Note that the room-temperature ML-estimated elastic constant C11 of Ni0.1Ir0.9 is 589 GPa.